P31c Si3N4(10-10) on I-42m Cu2ZnGeS4(001) was studied in ML-r2SCAN+rVV10 with HSE06 band edges, where its valence-band offset (Si3N4 minus Cu2ZnGeS4) equals -0.98 eV.